crystalline Cd3TaN4–a-HfO2 interface by ML-r2SCAN (remark: a learned potential made the glass; this method failed a lab check) -> effective metal work function 4.1 eV
Au3Si on amorphous ZrO2 by ML-r2SCAN (remark: a learned potential made the glass; this method failed a lab check) -> effective metal work function 4.3 eV
In3Ni on amorphous ZrO2 with 7 O/nm² between them by ML-r2SCAN (remark: a learned potential made the glass; this method failed a lab check) -> effective metal work function 4.8 eV
crystalline Tc–a-Al2O3 interface by ML-r2SCAN (remark: a learned potential made the glass; this method failed a lab check) -> effective metal work function 4.5 eV
crystalline AlV–a-HfSiO4 interface by ML-r2SCAN (remark: a learned potential made the glass; this method failed a lab check) -> effective metal work function 4.0 eV
Co3W–a-ZrO2 interface by ML-r2SCAN (remark: a learned potential made the glass; this method failed a lab check) -> effective metal work function 4.3 eV
crystalline Zr3NbN4 on amorphous ZrO2 by ML-r2SCAN (remark: a learned potential made the glass; this method failed a lab check) -> effective metal work function 3.5 eV
crystalline HfZrC2 on amorphous Al2O3 with 7 O/nm² between them by ML-r2SCAN (remark: a learned potential made the glass; this method failed a lab check) -> effective metal work function 4.1 eV
crystalline Ag–a-SiO2 interface by ML-r2SCAN (remark: a learned potential made the glass; this method failed a lab check) -> effective metal work function 4.1 eV
Cu3Al–a-HfSiO4 interface, interfacial oxygen 7 nm⁻² by ML-r2SCAN (remark: a learned potential made the glass; this method failed a lab check) -> effective metal work function 4.9 eV
crystalline Co3Rh on amorphous Al2O3 by ML-r2SCAN (remark: a learned potential made the glass; this method failed a lab check) -> effective metal work function 4.8 eV
Al3Sb–a-SiO2 interface by ML-r2SCAN (remark: a learned potential made the glass; this method failed a lab check) -> effective metal work function 4.0 eV